Machine-learning estimates, not calculations

At the ML-r2SCAN+rVV10 level, SnSe(100) (Pnma) on top of AgI(111)B (F4̄3m) shows a work of separation (WoS) of 0.35 J m-2. According to ML-r2SCAN+rVV10, PdCu₃(100) (Pm3̄m) on top of CaF₂(110) (Fm3̄m) (remark: this method failed a lab check: work of separation) has a work of separation (WoS) of 0.56 J m-2. According to ML-r2SCAN+rVV10, P3121 BaZnO2(01-12) on Fm-3m NaBr(100) has a work of separation (WoS) of 0.7 J m-2. At the ML-r2SCAN+rVV10 level, Cu₂SiSe₃(010) (Cc) on top of LuNiSb(110) (F4̄3m) shows a work of separation (WoS) of 1.57 J m-2. According to ML-r2SCAN+rVV10, the Al₃Sc(111)–CdF₂(110) interface (remark: this method failed a lab check: a work of adhesion's change between two substrates) has an interfacial cleavage energy of 1.54 J m-2. According to ML-r2SCAN+rVV10, WB₂(0001) (P6₃/mmc) on top of Mg(101̄0) (P6₃/mmc) has a work of separation (WoS) of 3.36 J m-2. At the ML-r2SCAN+rVV10 level, PdGe(101) (Pnma) on top of Ti₅Al₂C₃(0001) (R3̄m) shows a work of separation (WoS) of 4.04 J m-2. At the ML-r2SCAN+rVV10 level, Pm-3m MgPd(110) on P-421m BaTe3(001) (remark: this method failed a lab check: work of separation) shows a work of separation (WoS) of 1.29 J m-2. According to ML-r2SCAN+rVV10, W(111) (Im3̄m) on top of Sc₅Si₃(0001) (P6₃/mcm) has a work of separation (WoS) of 4.55 J m-2. According to ML-r2SCAN+rVV10, GaN(112̄0) (P6₃mc) on top of LuN(100) (Fm3̄m) has a work of separation (WoS) of 1.14 J m-2. According to ML-r2SCAN+rVV10, P63/mmc AuSn(0001) on Pnma Ca3SiO(110) (remark: this method failed a lab check: work of separation) has a work of separation (WoS) of 1.94 J m-2. According to ML-r2SCAN+rVV10, P63/mmc Cr2AlC(0001) on Pm-3m TmTl(111) has a work of separation (WoS) of 3 J m-2.